Surrogate-model predictions

Crystal & Symmetry & Case & Theory & Remark & Result \\
\hline
monoclinic HfO2 & P21/c & Na on Hf's site next to Si on O's site & estimated HSE06 hybrid DFT & shallow levels aren't counted & transition level above valence band (-4/-5) 4.5 eV \\
monoclinic ZrO2 & P21/c & Re on Zr's site next to Sc on Zr's site & estimated HSE06 hybrid DFT & shallow levels aren't counted & transition level above valence band (-1/-2) 4.93 eV \\